Rough figures, taken from calculations and perturbed at random

| Compound | Symmetry | Case | Theory | Remark | Result |
|---|---|---|---|---|---|
| θ-Al2O3 | - | vacancy-assisted N on O sites (with V_O) in the -1 charge state | approximate HSE06 | At the highest saddle the closed shell isn't the lowest electronic state | migration enthalpy (along [0 1 0]) 4.82 eV |
| HfO2 | Pca21 | La on Hf's site next to Ta on Hf's site | approximate HSE06 | - | binding energy of the complex formed via La_Hf(-1) + Ta_Hf(+1) → La_Hf–Ta_Hf(0) 0.5 eV |
| 4H-SiC | - | P occupying one Si site next to one C atom in an interstitial position | approximate HSE06 | - | transition level above valence band (+2/+1) 0.84 eV |